A fitted model's guesses.

ML-DFT (r2SCAN) run on amorphous Si39Al28Hf25Mg8 oxynitride with 28% N (remark: a learned potential made the glass) finished: static dielectric constant ε0 = 11
ML-DFT (r2SCAN) run on a-Ti₀.₇₈Te₀.₂₂Ox (remark: a learned potential made the glass) finished: static dielectric constant ε0 = 28
ML-DFT (r2SCAN) run on a-Ta₀.₈₂Ti₀.₁₈O₂.₄₁ (remark: a learned potential made the glass) finished: static dielectric constant ε0 = 21
ML-DFT (r2SCAN) run on amorphous zirconium lanthanum hafnium oxynitride (La/(Zr+La+Hf) = 0.35, Hf/(Zr+La+Hf) = 0.28, N/(N+O) = 0.23) (remark: a learned potential made the glass) finished: static dielectric constant ε0 = 25